These calculated values have been blurred a little, so none is exact.

In the approximate r2SCAN meta-GGA description of Zr migration by the vacancy mechanism in Al (Fm-3m, fcc, on Al's site, paired with a vacancy of Al), the binding energy of the solute-vacancy pair (positive when bound) is about 0.16 eV.
[approximate HSE06 hybrid DFT] The metastable acceptor level (0/-) below E_c for the Al_Si-V_O associate in low quartz (SiO2) is about 4.48 eV.
With the approximate HSE06 hybrid DFT functional, the metastable double acceptor level (-/2-) below E_c for the Al_Ti-Y_Ti associate in anatase TiO2 works out to about 2.22 eV.
Note on the N_Si-Sn_Si associate in Si-I: E_b (energy released on pairing) for (N_Si–Sn_Si)[0] formed from N_Si[0] + Sn_Si[0] with approximate r2SCAN meta-GGA is about 0.23 eV.
The valence band lineup (MoSTe measured from PtTeSe) that approximate r2SCAN+rVV10 with HSE06 band edges assigns to a PtTeSe/MoSTe van der Waals heterostructure (remark: unreliable, as it has next to no gap; this method failed a lab check: barrier for holes) is 0.65 eV.
Note that the approximate r2SCAN+rVV10 separation work for Lu(10-10) grown on WC(10-10) is about 4.44 J m-2.
For the E_b (energy released on pairing) for neutral defects of the Ge_Al-S_N associate in wurtzite AlN, approximate HSE06 hybrid DFT yields 1.94 eV.
Turning to the Zr_Si-V_Si associate in low quartz (SiO2) (remark: Zr_Si–v_Si can rearrange into a lower defect), the approximate r2SCAN meta-GGA E_b (energy released on pairing) for (Zr_Si–V_Si)[0] formed from Zr_Si[0] + V_Si[0] amounts to about 2.55 eV.
Within the approximate r2SCAN meta-GGA approximation, the activation energy for diffusion for V_Co-mediated Ti_Co diffusion in hcp Co (P6_3/mmc, hexagonal) takes the value 2.57 eV.
Modelling a (11-24) grain boundary in Ru with C in hole 2 with approximate r2SCAN (Ansatz, on a learned potential's structure, grain ang: 14, mesh ang: 32, relaxed ang: 10), one finds that the E_seg per defect is about -1.4 eV.
The value we adopt for the approximate HSE06 hybrid DFT (0 0 1) in-plane migration barrier of Br diffusing interstitially in rhombohedral YOF (R-3m, rhombohedral, charge state -1) (remark: In r2SCAN a form with the displaced host atom further from the guest, or the host further rearranged, lies up to 0.3 eV below the lowest compact form) is about 1.0 eV.
